These calculated values have been blurred a little, so none is exact

Crystal, Symmetry, System, Theory, Transition level above valence band (+1/0) [eV]
monoclinic HfO2, P21/c, Nb on Hf's site next to Y on Hf's site, approximate HSE06, 0.53